Learned estimates of DFT results for known or invented materials.

| Compound | Space group | System | Theory | Remark | Result |
|---|---|---|---|---|---|
| GeTe | Pnma | boron at the germanium position (B$_{Ge}$), in the growth that favours it most | ML-r2SCAN+rVV10 with HSE06 band edges | further charges may be stable | formation energy with Fermi level in mid gap 1.83 eV |
| Zn$_7$P$_{10}$ (zinc phosphide) | Fdd2 | nitrogen at the phosphorus position (N$_{P}$), in the growth that favours it most | ML-r2SCAN with HSE06 band edges | further charges may be stable | formation energy with Fermi level in mid gap 1.50 eV |
| Mg$_3$V$_2$O$_8$ (magnesium vanadium oxide) | Cmce | molybdenum at the vanadium position (Mo$_{V}$) | an ML model of the study of a defect (r2SCAN, against HSE06's band edges) | further charges may be stable | defect's formation energy in mid-gap, under the growth that favours it -0.60 eV |
| Be$_2$GaGe$_2$N$_5$ | C222$_1$ | vanadium at the germanium position | an ML model of the study of a defect (r2SCAN, against HSE06's band edges) | further charges may be stable | defect's formation energy in mid-gap, under the growth that favours it 1.34 eV |